Machine-learning estimates, not calculations

Q: What does estimated r2SCAN+rVV10 give for Nb3Te4 (10-10)/Sb (01-15)?
A: The work of separation per unit area is 0.73 J m⁻².

Task: estimate the estimated r2SCAN+rVV10 result for MgAg (110)/Re (10-10).
Answer: work of separation per unit area 3.2 J m⁻²